Surrogate-model predictions for possibly hypothetical materials (not calculations).

ML-r2SCAN+rVV10 with HSE06 band edges gives Ni(001) on top of WO<sub>3</sub>(001) a Schottky barrier height for electrons of 0.21 eV.
ML-r2SCAN+rVV10 with HSE06 band edges predicts that Tl(0001) on top of Sc<sub>2</sub>O<sub>3</sub>(110) has a Schottky barrier height for electrons of 2.16 eV.
ML-r2SCAN+rVV10 with HSE06 band edges gives Sb(0001) on top of KBr(001) a Schottky barrier height for electrons of 3.12 eV.
ML-r2SCAN+rVV10 with HSE06 band edges predicts that Cr(110) on Ti-ended PbTiO3(100) (tetragonal perovskite structure) has a Schottky barrier height for electrons of 0.23 eV.
ML-r2SCAN+rVV10 with HSE06 band edges predicts that Pd(111) on top of Ca-terminated CaZrO<sub>3</sub>(010) has a Schottky barrier height for electrons of 2.70 eV.
ML-r2SCAN+rVV10 with HSE06 band edges predicts that Pb(001) on top of rutile-structured TiO<sub>2</sub>(100) has a Schottky barrier height for electrons of 0.32 eV.
ML-r2SCAN+rVV10 with HSE06 band edges predicts that Sb(0001) on top of diamond-structured C(111) has a Schottky barrier height for electrons of 3.89 eV.
ML-r2SCAN+rVV10 with HSE06 band edges gives NiAl(110) on KCl(110) (rock salt structure) a Schottky barrier height for electrons of 3.09 eV.
ML-r2SCAN+rVV10 with HSE06 band edges predicts that Cd(0001) on BaWO4(001) (scheelite structure) has a Schottky barrier height for electrons of 1.90 eV.
ML-r2SCAN+rVV10 with HSE06 band edges gives Cd(0001) on MgF2(100) (rutile structure) a Schottky barrier height for electrons of 1.87 eV.
ML-r2SCAN+rVV10 with HSE06 band edges gives Cu(111) on top of SrF<sub>2</sub>(111) a Schottky barrier height for electrons of 3.70 eV.
ML-r2SCAN+rVV10 with HSE06 band edges predicts that Ga(010) on top of YF<sub>3</sub>(111) has a Schottky barrier height for electrons of 4.06 eV.
ML-r2SCAN+rVV10 with HSE06 band edges gives Bi(0001) on La2O3(0001) (A-type sesquioxide structure) a Schottky barrier height for electrons of 2.83 eV.
ML-r2SCAN+rVV10 with HSE06 band edges gives Au(111) on top of AlF<sub>3</sub>(01−12) a Schottky barrier height for electrons of 2.30 eV.
ML-r2SCAN+rVV10 with HSE06 band edges gives CuAu(101) on top of LiTaO<sub>3</sub>(11−20) a Schottky barrier height for electrons of 1.50 eV.
ML-r2SCAN+rVV10 with HSE06 band edges gives Rh(111) on top of Zr-terminated CaZrO<sub>3</sub>(010) a Schottky barrier height for electrons of 2.71 eV.
ML-r2SCAN+rVV10 with HSE06 band edges predicts that Bi(0001) on top of LaAlO<sub>3</sub>(11−20) has a Schottky barrier height for electrons of 1.85 eV.
ML-r2SCAN+rVV10 with HSE06 band edges gives CuPd(110) on Zr-ended CaZrO3(010) (orthorhombic perovskite structure) a Schottky barrier height for electrons of 2.66 eV.
ML-r2SCAN+rVV10 with HSE06 band edges gives Ir(111) on top of 4H-structured SiC(10−10) a Schottky barrier height for electrons of 1.94 eV.
ML-r2SCAN+rVV10 with HSE06 band edges predicts that Cr(110) on top of SnO<sub>2</sub>(101) has a Schottky barrier height for electrons of -0.37 eV.
ML-r2SCAN+rVV10 with HSE06 band edges gives Pb(001) on top of CaMoO<sub>4</sub>(001) a Schottky barrier height for electrons of 0.51 eV.
ML-r2SCAN+rVV10 with HSE06 band edges predicts that Bi(0001) on Sn-ended SrSnO3(010) (orthorhombic perovskite structure) has a Schottky barrier height for electrons of 1.00 eV.
ML-r2SCAN+rVV10 with HSE06 band edges predicts that AgMg(110) on top of tetragonal zirconia-structured ZrO<sub>2</sub>(101) has a Schottky barrier height for electrons of 1.10 eV.
ML-r2SCAN+rVV10 with HSE06 band edges predicts that W(110) on CaO(001) (rock salt structure) has a Schottky barrier height for electrons of 2.02 eV.